Properties predicted by machine learning for known or invented materials (not calculations).

| Crystal | Symmetry | Case | Theory | Remark | Result |
|---|---|---|---|---|---|
| CsSbO₂ | P1̄, No. 2 | - | ML-r2SCAN+rVV10 | - | slope of E_g versus pressure -14 meV/GPa |
| CsGaO2 | R-3m | - | ML-DFT-r2SCAN | - | phonon free energy at 50 K 50.6 meV per atom |
| Ir₂Ti₂GaMo₅ | Pm, No. 6 | - | ML-DFT-r2SCAN | - | average volume per atom 15.1 A^3/atom |
| TaGa19Co5Ni6 | P4/mmm | - | ML-DFT-r2SCAN | - | width of the photon-energy range with hyperbolic dispersion 0.000 eV |
| K₂LaYTe₄ | P2/m, No. 10 | - | ML-r2SCAN+rVV10 shifted to the HSE06 gap | - | ideal solar cell efficiency for a 0.5 μm thick absorber with direct absorption only 7.1 % |
| Y₄Pd₃ | R3̄m, No. 166 | - | ML-DFT-r2SCAN | - | reflectance at a wavelength of 633 nm 57.9 % |
| La2Mg3Au2In | Cm | - | ML-DFT-r2SCAN | - | predicted band gap including spin-orbit coupling 0.00 eV |
| Tl₃P₈S₆I₇Br₁₂ | C2, No. 5 | - | ML-r2SCAN with spin–orbit coupling | - | SOC-corrected r2SCAN band gap 1.98 eV |
| BaHo₂₆Ir₂₇ | Pm3̄m, No. 221 | - | ML-DFT-r2SCAN | - | B/G ratio 3.52 |
| LaPdCuGa | R3m, No. 160 | - | ML-DFT-r2SCAN | - | reflectance at a wavelength of 550 nm 49.8 % |
| Mg₃SbN | P6₃/mmc, No. 194 | - | ML-r2SCAN+rVV10 | - | Debye temperature 434 K |
| Sn₂OH₄ | Cc, No. 9 | - | ML-r2SCAN with spin–orbit coupling | - | SOC-corrected r2SCAN band gap 2.34 eV |
| HgMoO₄ (mercury(II) molybdate) | Pnna, No. 52 | - | ML-DFT-r2SCAN | - | specific heat capacity at constant volume c_V (T = 298 K) 0.313 J/g·K |
| MgCd₂Te₃ | Cc, No. 9 | Ni atom occupying a Mg lattice site (Ni_Mg), at the defect's most favorable μ limit | ML-r2SCAN+rVV10 with HSE06 band edges | further charges may be stable | charge-state -1 formation energy (E_F at the VB maximum) 2.24 eV |
| CrThO3 | Pnma | - | ML-r2SCAN and HSE06 | - | linear birefringence 0.065 |
| Ca₃ZnAu₄ | P4/mmm, No. 123 | - | ML-DFT-r2SCAN | - | average volume per atom 21.9 A^3/atom |